Surrogate-model predictions

## alpha-Al2O3 (R-3c), Zn on Al's site next to interstitial O
ML-estimated hybrid DFT (HSE06) results
binding energy of the complex for Zn_Al (q = +1) + Oᵢ (q = +1) → (Zn_Al–Oᵢ) (q = +2) (positive if bound): 0.37 eV

## elemental silicon, carbon–silicon complex (Cᵢ–Siᵢ)
ML-hybrid DFT (HSE06) results
remark: shallow levels aren't counted
ε(+/0) − E_v: 0.57 eV